Values estimated by a neural network for possibly hypothetical materials (not first-principles results).

Rb4ZnSn8As2P8 in No. 166 (temperature: 300) was studied in ML-r2SCAN meta-GGA, where its isotropic average of the lattice thermal conductivity tensor at room temperature without isotopic disorder (phonon Boltzmann equation, r2SCAN meta-GGA) equals 0.91 W/(m·K).

Rb2NpNbGaO8 in No. 227 (temperature: 300) was studied in ML-r2SCAN meta-GGA, where its isotropic average of the lattice thermal conductivity tensor at room temperature without isotopic disorder (phonon Boltzmann equation, r2SCAN meta-GGA) equals 4.5 W/(m·K).

Within ML-r2SCAN meta-GGA, Li5SbSe in No. 109 (at 300 K) is found to have a lattice thermal conductivity κl in the absence of isotopic disorder of 1.97 W/(m·K).

MgZn2Se3 in No. 9 was studied in ML-r2SCAN+rVV10, where its isotropic average of the lattice thermal conductivity tensor at room temperature without isotopic disorder (phonon Boltzmann equation, r2SCAN meta-GGA) equals 11.9 W/(m·K).

Sc3Ga5O12 in Pm (temperature: 300) was studied in ML-r2SCAN meta-GGA, where its isotropic average of the lattice thermal conductivity tensor at room temperature without isotopic disorder (phonon Boltzmann equation, r2SCAN meta-GGA) equals 11.6 W/(m·K).

Within ML-r2SCAN meta-GGA, PrNdF6 in No. 150 (at 300 K) is found to have a lattice thermal conductivity κl in the absence of isotopic disorder of 2.43 W/(m·K).

Within ML-r2SCAN meta-GGA, Bi3Lu5O12 in No. 230 is found to have an isotropic average of the lattice thermal conductivity tensor at room temperature without isotopic disorder (phonon Boltzmann equation, r2SCAN meta-GGA) of 1.06 W/(m·K).

CuIn4Nb5O20 in No. 2 (at 300 K) was studied in ML-r2SCAN meta-GGA, where its lattice thermal conductivity κl in the absence of isotopic disorder equals 3.9 W/(m·K).